Rough figures, taken from calculations and perturbed at random

[approximate HSE06] monoclinic HfO2 (space group P21/c), Ta substituting for Hf paired with a H atom at an interstitial site: complex binding energy for total charge -2 = -0.28 eV
[approximate HSE06] silicon, complex of an As_Si substitution and a vacant Si site: binding energy for As_Si(+1) + v_Si(-1) → As_Si–v_Si(0) = 1.48 eV
[approximate HSE06] 4H-SiC, B_C-B_C complex: binding energy (positive if they attract) (between neutral defects) = 0.97 eV
[approximate HSE06] α-Al2O3 (space group R-3c), C_O-H_i complex: charge-neutral pair binding energy = 5.24 eV